At the ML-r2SCAN with hybrid band edges level, a-GaO₁.₂₉N₀.₁₄ in contact with 4H-SiC (remark: a learned potential made the glass; this method failed a lab check) shows a conduction-edge offset (insulator minus the semiconductor) of -1.13 eV.
According to ML-r2SCAN with hybrid band edges, a-Hf₀.₇Nb₀.₃O₁.₃₁N₀.₅₆ in contact with GaN (remark: a learned potential made the glass; this method failed a lab check) has a conduction-edge offset (insulator minus the semiconductor) of 0.49 eV.
At the ML-r2SCAN with hybrid band edges level, a-Tm₀.₉Nb₀.₁O₁.₆ in contact with GaN (remark: a learned potential made the glass; this method failed a lab check; 4f levels left out) shows a conduction-edge offset (insulator minus the semiconductor) of 1.38 eV.
At the ML-r2SCAN with hybrid band edges level, a-Ca₀.₉Y₀.₁O₁.₀₅ in contact with 4H-SiC (remark: a learned potential made the glass; this method failed a lab check) shows a conduction-edge offset (insulator minus the semiconductor) of -0.62 eV.
At the ML-r2SCAN with hybrid band edges level, amorphous La0.6Hf0.4O1.46N0.16 on GaN (remark: a learned potential made the glass; this method failed a lab check) shows a conduction-edge offset (insulator minus the semiconductor) of 1.65 eV.
At the ML-r2SCAN with hybrid band edges level, amorphous Al0.8Si0.2O0.97N0.42 on GaSb (remark: a learned potential made the glass; this method failed a lab check) shows a conduction-edge offset (insulator minus the semiconductor) of 2.32 eV.
According to ML-r2SCAN with hybrid band edges, a-Lu₂O₃ in contact with Ge (remark: a learned potential made the glass; this method failed a lab check) has a conduction-edge offset (insulator minus the semiconductor) of 2.60 eV.
At the ML-r2SCAN with hybrid band edges level, a-Sm₀.₆Ga₀.₄O₁.₅ in contact with GaN (remark: a learned potential made the glass; this method failed a lab check; 4f levels left out) shows a conduction-edge offset (insulator minus the semiconductor) of 1.10 eV.